Surrogate-model predictions

HfO2 in Pca21, complex of substitutional C on the O sublattice and a Ca atom occupying a Hf site by estimated HSE06 (remark: shallow levels aren't counted) -> position of the -1/-2 level above the VBM 3.58 eV